# Properties predicted by machine learning for possibly hypothetical materials

B4Co2GdO6S6Y in No. 2 by ML-r2SCAN+U → rigidity modulus 28.8 GPa
Ba2BiMg4Si3 in No. 115 by ML-DFT-r2SCAN → bulk modulus B 46.1 GPa